Values estimated by a neural network for materials that may not exist (not simulated directly).

We ran ML-r2SCAN+rVV10 on a cubic CoSi(100)/tetragonal TaTe$_{4}$(100) stack (remark: this method failed a lab check) and found that its separation work is 1.0 J/m2.

We ran ML-r2SCAN on amorphous SiO$_{2}$/HfO$_{2}$ with a dipole layer of Te oxide (remark: a learned potential made the glass; this method failed a lab check; the HfO2 is largely crystalline) and found that its threshold voltage shift is -0.91 V.

When Ga on Ge's site in RaGa2Ge2O8 (P21/c) is calculated with ML-HSE06 (remark: further charges may be stable), the (0/-1) level relative to the valence band maximum is 1.5 eV.

We ran ML-r2SCAN+rVV10 with HSE06 band edges on Ru(10$\bar{1}$0)/monolayer α-In$_{2}$Se$_{3}$ (tetrahedral In down) (remark: this method failed a lab check) and found that its n-type Schottky barrier is 0.2 eV.